# Neural-network predictions for possibly hypothetical materials

Crystal & Space group & System & Functional & Valence band maximum below the vacuum level [eV] \\
\hline
Rb2KZnBr5 & I4/mcm & (101) surface & ML-r²SCAN+rVV10 & 6.09 \\
PtCa$_{2}$O$_{4}$ (101) surface & Imma & - & ML-r²SCAN+rVV10 & 2.72 \\
Mo$_{4}$NbBiO$_{16}$ (0001) surface & P3m1 & - & ML-DFT (r2SCAN) & 8.60 \\
Ca$_{4}$O$_{4}$NAl (0001) surface & P$\bar{3}$m1 & - & ML-r²SCAN+rVV10 & 4.00 \\
Y2Be2NiSi2O10 & P21 & (001) surface & ML-r²SCAN+U & 6.37 \\
W$_{2}$Mn$_{2}$O$_{9}$ (102) surface & Pmmn & - & ML-DFT (r2SCAN) & 6.72 \\
ScBa$_{2}$As$_{2}$F (110) surface & I$\bar{4}$2d & - & ML-r²SCAN+rVV10 & 3.59 \\
NbNaF$_{6}$ (011) surface & Cmcm & - & ML-DFT (r2SCAN) & 10.19 \\
VCuO$_{2}$ (10$\bar{1}$4) surface & R$\bar{3}$m & - & ML-r²SCAN+U+rVV10 & 4.42 \\
IrLi$_{7}$O$_{6}$ (10$\bar{1}$1) surface & R3 & - & ML-DFT (r2SCAN) & 3.30 \\
HfMg$_{2}$O$_{4}$ (110) surface & P4$_{1}$22 & - & ML-DFT (r2SCAN) & 6.01 \\
C16H12N2 & P21/c & (11-1) surface & ML-r²SCAN+rVV10 & 5.43 \\
TaAlO$_{4}$ (010) surface & C2/c & - & ML-DFT (r2SCAN) & 8.04 \\
LiAlSe2 & #122 & (100) facet & ML-DFT (r2SCAN) & 6.10 \\
InScBa$_{2}$S$_{5}$ (010) surface & Cmc2$_{1}$ & - & ML-r²SCAN+rVV10 & 5.77 \\
Cu$_{5}$Rb$_{3}$O$_{4}$ (100) surface & P2$_{1}$/c & - & ML-r²SCAN+U & 2.95 \\